Rough figures, taken from calculations and perturbed at random

approximate HSE06 predicts that the S_O-O_i pair in monoclinic HfO2 in P21/c (remark: S_O–O_i(+6) has rearranged away from the named sites; S_O–O_i(+6) may not be converged; S_O–O_i(+4) has rearranged away from the named sites) has a +6/+4 level below the conduction band minimum of 5.24 eV.